Surrogate-model predictions

Crystal; Theory; Remark; Ideal work of separation [J m⁻²]
Mo (110) [Im-3m]/LaRu2 (110) [Fd-3m] junction; surrogate r²SCAN+rVV10; -; 4.51
K2PdCl6 (111) [Fm-3m]/Tl2PtCl6 (111) [Fm-3m] junction; surrogate r²SCAN+rVV10; -; 0.33
YB2 (10-11) [P6/mmm]/Ti5Se4 (100) [I4/m] junction; surrogate r²SCAN+rVV10; -; 1.12
Fm-3m Na2O(110) on Pnma CaZrO3(010); surrogate r²SCAN+rVV10; -; 1.71
TaC (100) [Fm-3m]/Dy (0001) [P6_3/mmc] junction; surrogate r²SCAN+rVV10; -; 2.84
Cu (100) [Fm-3m]/YZn (111) [Pm-3m] junction; surrogate r²SCAN+rVV10; -; 2.88
MnPd (101) [P4/mmm]/GdScO3 (100) [Pnma] junction; surrogate r²SCAN+rVV10; this method failed a lab check: work of separation; 2.03
NbIr3 (100) [Pm-3m]/ZnS (100) [F-43m] junction; surrogate r²SCAN+rVV10; this method failed a lab check: work of separation; 2.88
Cr (110)/Pt-terminated PtCoO2 (0001); surrogate r²SCAN+rVV10; this method has passed no lab check, and failed one on pairs that react; 6.51
PtS (101) [P4_2/mmc]/RbTbSe2 (0001) [R-3m] junction; surrogate r²SCAN+rVV10; -; 0.41
Pnma IrGe(101) on P4/mmm PdHg(111); surrogate r²SCAN+rVV10; -; 2.4
Cmcm ScGe(010) on Ibam SiSe2(010); surrogate r²SCAN+rVV10; this method failed a lab check: work of separation; 0.57